Surrogate-model predictions

1. cubic TaN(100)/rhombohedral RbTbS2(10-14): estimated r²SCAN+rVV10 (remark: this method failed a lab check: work of separation) ideal work of separation 1 J/m2
2. antifluorite Rh2P(110)/tetragonal TiAl3(001): estimated r²SCAN+rVV10 ideal work of separation 3.8 J/m2
3. I4/mcm Mo5Si3(110) on Pnnm FeSe2(010): estimated r²SCAN+rVV10 (remark: this method failed a lab check: work of separation) ideal work of separation 2.3 J/m2
4. Fm-3m Rh(111) on Fm-3m Pd(110): estimated r²SCAN+rVV10 ideal work of separation 3.7 J/m2
5. monoclinic Ni3Sn4(20-1)/hexagonal NbN(10-10): estimated r²SCAN+rVV10 ideal work of separation 1.4 J/m2
6. α-Li2O(111)/cubic CdF2(111): estimated r²SCAN+rVV10 ideal work of separation 0.6 J/m2
7. orthorhombic Rb2S3(100)/B3 AlSb(110): estimated r²SCAN+rVV10 ideal work of separation 0.8 J/m2
8. Cu3Au-type NbIr3(110)/orthorhombic YSi(111): estimated r²SCAN+rVV10 ideal work of separation 4.2 J/m2
9. cubic GaSb(100)/orthorhombic FeSe2(010): estimated r²SCAN+rVV10 ideal work of separation 0.6 J/m2
10. tetragonal Sr2Nb5O9(001)/orthorhombic YGe3(001): estimated r²SCAN+rVV10 ideal work of separation 1.3 J/m2
11. tetragonal SrGa4(101)/orthorhombic Sr2Ge(010): estimated r²SCAN+rVV10 (remark: this method failed a lab check: work of separation) ideal work of separation 1.7 J/m2
12. film of Ni(001) on tugarinovite-type MoO2(010): estimated r²SCAN+rVV10 (remark: this method has passed no lab check, and failed one on pairs that react) ideal work of separation 2.2 J/m2
13. tetragonal Pt2Si(112)/hexagonal Hf(0001): estimated r²SCAN+rVV10 ideal work of separation 4.7 J/m2
14. orthorhombic Pd2B(101)/α-SeO2(100): estimated r²SCAN+rVV10 (remark: this method failed a lab check: work of separation) ideal work of separation 0.7 J/m2
15. hexagonal WN(10-12)/tetragonal Ti5Si4(100): estimated r²SCAN+rVV10 ideal work of separation 4.5 J/m2
16. hexagonal BN(0001)/cubic AlP(111)B: estimated r²SCAN+rVV10 ideal work of separation 0.3 J/m2
17. orthorhombic PtGe2(101)/orthorhombic PtO2(110): estimated r²SCAN+rVV10 (remark: this method failed a lab check: work of separation) ideal work of separation 2.3 J/m2
18. face-centered cubic Pb(110)/chalcopyrite CuBS2(101): estimated r²SCAN+rVV10 (remark: this method failed a lab check: work of separation) ideal work of separation 0.9 J/m2
19. MoSi2-type OsAl2(001)/rhombohedral AgScO2(0001): estimated r²SCAN+rVV10 ideal work of separation 2.7 J/m2
20. CrSi2-type NbGe2(0001)/B3 AlSb(111)A: estimated r²SCAN+rVV10 (remark: this method failed a lab check: work of separation) ideal work of separation 1.5 J/m2
21. tetragonal PdHg(101)/orthorhombic HfSi2(010): estimated r²SCAN+rVV10 ideal work of separation 2.7 J/m2
22. R-3m GaGeTe(0001) on Fm-3m Rb2Te(111): estimated r²SCAN+rVV10 ideal work of separation 0.2 J/m2
23. hexagonal LaZn5(10-10)/tetragonal ZnSnP2(110): estimated r²SCAN+rVV10 (remark: this method failed a lab check: work of separation) ideal work of separation 2.3 J/m2
24. trigonal Ti2O(10-10)/cubic AlP(111)B: estimated r²SCAN+rVV10 (remark: this method failed a lab check: work of separation) ideal work of separation 3.4 J/m2
25. cubic BaMoO3(111)/rhombohedral ZnSnF6(01-12): estimated r²SCAN+rVV10 (remark: this method failed a lab check: work of separation) ideal work of separation 3.3 J/m2
26. hexagonal NbB2(11-20)/tetragonal Ni2B(211): estimated r²SCAN+rVV10 ideal work of separation 4.4 J/m2
27. scheelite-type CaZnF4(101)/trigonal MgBe2N2(0001): estimated r²SCAN+rVV10 ideal work of separation 1.2 J/m2
28. B2 TmTl(111)/α-B6O(10-11): estimated r²SCAN+rVV10 (remark: this method failed a lab check: work of separation) ideal work of separation 3.3 J/m2
29. body-centered cubic Ra(110)/tetragonal LaCuOSe(102): estimated r²SCAN+rVV10 (remark: this method failed a lab check: work of separation) ideal work of separation 0.8 J/m2
30. Pnma PtSi(100) on R-3 Ba2BiSbO6(0001): estimated r²SCAN+rVV10 (remark: this method failed a lab check: work of separation) ideal work of separation 1.9 J/m2
31. rhombohedral As(0001)/hexagonal V2AlC(10-10): estimated r²SCAN+rVV10 ideal work of separation 1 J/m2
32. orthorhombic RuGa2(001)/rhombohedral Tl2O(0001): estimated r²SCAN+rVV10 ideal work of separation 0.9 J/m2